All values below are estimates from a machine-learned model of what the named method would give, not calculations or measurements. Some random noise has been added.

For the complex formed by a fluorine-for-oxygen substitution and a vanadium-for-aluminum substitution in alpha-aluminum oxide (R-3c, No. 167), the Eb for neutral defects (positive = bound) at the ML-HSE06 level of theory is 0.7 eV.
For the Nb_i-Cl_O complex in tetragonal strontium titanate (#140), the association energy (positive if bound) for neutral defects expected from ML-HSE06 is about 0.0 eV.
For a pair made of substitutional S on the F site and the Cu interstitial in CaF2 (Fm-3m, no. 225), we find the ML-HSE06 binding energy Eb (neutral pair from neutral constituents, isolated defects minus complex) to be 5.7 eV.
In this work, the binding energy (positive if they attract) (between neutral defects) for substitutional tin next to chlorine at an interstitial site in cubic diamond (carbon) at the ML-HSE06 level is 1.86 eV.
The predicted neutral-pair binding energy (positive when the pair is more stable than its separate neutral parts) for an adsorbed Cr atom with the Ti adatom as its nearest neighbour in single-layer MoS<sub>2</sub>, using ML-HSE06, is about 2.0 eV.
Within ML-HSE06, the binding energy Eb (neutral pair from neutral constituents, positive if bound) for B on Ga's site next to interstitial Pd in zinc-blende GaP (F-43m) comes to 0.3 eV.
As for the complex formed by Fe in an interstitial position and a F atom occupying an As lattice site in B3 aluminum arsenide, the binding energy of the complex (neutral pair from neutral constituents, positive means attraction) with ML-HSE06 comes out at 1.8 eV.
